formula & symmetry & method & Θ$_{D}$ from the first moment of the phonon DOS [K] \\
\hline
Ca3Mn6AgSb3P5 & I4mm & ML-r2SCAN & 338 \\
pyrochlore-type lanthanum zirconate & - & ML-r2SCAN & 593 \\
GeNbO$_{6}$Sc & P4$_{2}$nm & ML-r2SCAN & 755 \\
K2Bi2Se7 & C2/c & ML-r²SCAN+rVV10 & 213 \\
Dy2SnTe5 & Pbam & ML-r2SCAN & 181 \\
CdSe$_{6}$Sr$_{5}$ & C2/m & ML-r²SCAN+rVV10 & 218 \\
In$_{2}$Mg$_{2}$S$_{5}$ & P$\bar{3}$m1 & ML-r²SCAN+rVV10 & 402 \\
Mn$_{3}$MoO$_{12}$W & C2/c & ML-r2SCAN & 802 \\
BeCaO$_{2}$ & Pna2$_{1}$ & ML-r2SCAN & 858 \\
GaN$_{2}$Sc & R3 & ML-r2SCAN & 740 \\
CaV2O4 & P21/c & ML-r²SCAN+U & 705 \\
Ag$_{2}$Mg$_{17}$ & R$\bar{3}$m & ML-r2SCAN & 328 \\
AlFeO$_{6}$Rh$_{2}$ & P$\bar{6}$m2 & ML-r2SCAN & 787 \\
CdCu$_{2}$S$_{3}$SnTe & Cm & ML-r2SCAN & 314 \\
Be$_{3}$Sn$_{4}$ & R$\bar{3}$m & ML-r2SCAN & 422 \\
ScOF & R-3m & ML-r2SCAN & 671 \\
NNi$_{6}$Ta$_{10}$ & P$\bar{3}$1m & ML-r2SCAN & 353 \\
P$_{3}$Pr$_{3}$Se$_{13}$Sn$_{2}$ & P2$_{1}$/m & ML-r²SCAN+rVV10 & 298 \\
Cr2(AsO4)3 & R-3c & ML-r²SCAN+U & 784 \\
Bi$_{3}$CaF$_{12}$ & P6$_{3}$/m & ML-r2SCAN & 409 \\
thallium hexafluoroantimonate & P$\bar{4}$m2 & ML-r²SCAN+rVV10 & 509 \\
Co$_{3}$In$_{8}$Li$_{6}$S$_{20}$Si$_{5}$ & P$\bar{1}$ & ML-r2SCAN & 436 \\
double perovskite IrLiO$_{6}$Sm$_{2}$ & - & ML-r2SCAN & 639 \\
CsCeAuSe3 & Cmcm & ML-r²SCAN+rVV10 & 205 \\